formula, symmetry, method, result
Sr2SbAlS5, Cmc2_1, ML-DFT-r2SCAN, elastic constant (C12) 31 GPa
Ba2CaGa5Ge6Pd, P-4m2, ML-DFT-r2SCAN, unscreened plasma energy of free electrons 3.7 eV
CaSeCN, P2_1/c, ML-r²SCAN+rVV10 and r²SCAN, electron polaron binding 105 meV
Ba2Pb3S8, C2/m, ML-r²SCAN+rVV10, vibrational free energy (200 K) -3 meV/atom